AlNiTa [F-43m, No. 216]; ML-r²SCAN; largest shear thickness coupling k2 0.2 %